KAg3S2 (space group Fd-3m), Ag vacancy | ML-r2SCAN with HSE06 band edges (remark: further charges may be stable) | transition level above valence band (0/-1): 0.3 eV
BaSe$_{3}$ (space group P-42$_{1}$m), $\mathrm{N_{Se}}$ | ML-r2SCAN+rVV10 with HSE06 band edges (remark: further charges may be stable) | transition level above valence band (0/-1): 1.2 eV
KAl$_{2}$GeAs (space group P2/m), $\mathrm{Na_{K}}$ | ML-HSE06 hybrid DFT (remark: further charges may be stable) | transition level above valence band (0/-1): 1.0 eV
La$_{2}$O$_{2}$(SO$_{4}$) (space group C2/c), $\mathrm{C_{O}}$ | ML-HSE06 hybrid DFT (remark: further charges may be stable) | transition level above valence band (0/-1): 3.6 eV
MoSe$_{2}$ (space group R3m), $\mathrm{Ta_{Mo}}$ | ML-HSE06 hybrid DFT (remark: further charges may be stable) | transition level above valence band (0/-1): 0.1 eV
Cu$_{2}$TiSe$_{3}$ (space group C2/m), $\mathrm{H_{i}}$ | ML-r2SCAN with HSE06 band edges (remark: further charges may be stable) | transition level above valence band (0/-1): 0.7 eV
ThNI (space group P4/nmm), Mn on Th's site | ML-DD-RSH-CAM (remark: further charges may be stable) | transition level above valence band (0/-1): 0.4 eV
SnPO3F (space group P21/c), Nb on Sn's site | ML-HSE06 hybrid DFT (remark: further charges may be stable) | transition level above valence band (0/-1): 3.6 eV
cation-ordered rock-salt Li$_{3}$NbO$_{4}$, $\mathrm{Nb_{Li}}$ | ML-r2SCAN with HSE06 band edges (remark: further charges may be stable) | transition level above valence band (0/-1): 4.4 eV
MgCd2S3 (space group Imm2), Fe on Mg's site | ML-r2SCAN with HSE06 band edges (remark: further charges may be stable) | transition level above valence band (0/-1): 3.2 eV
Mg2VN3 (space group Cmc21), Co on Mg's site | ML-HSE06 hybrid DFT (remark: further charges may be stable) | transition level above valence band (0/-1): 2.9 eV
YSbS$_{3}$ (space group P2$_{1}$/m), $\mathrm{Sb_{i}}$ | ML-r2SCAN+rVV10 with HSE06 band edges (remark: further charges may be stable) | transition level above valence band (0/-1): 1.2 eV